amorphous Bi<sub>0.46</sub>Nb<sub>0.42</sub>Si<sub>0.12</sub>O<sub>x</sub> | ML-r2SCAN with HSE06's shift (remark: a learned potential made the glass; this method failed a lab check) | estimated Tauc gap: 3.9 eV